* Cs2TeF6 in P63mc: ML-DFT-r2SCAN predicted electronic band gap 4.98 eV
* Si17H18Sr3 in P-1: ML-r2SCAN+rVV10 predicted electronic band gap 1.68 eV
* CrScN2 in P-3m1: ML-DFT-r2SCAN predicted electronic band gap 0.85 eV
* monoclinic Nb₉O₂₁(AsO₄) in C2: ML-DFT-r2SCAN predicted electronic band gap 2.72 eV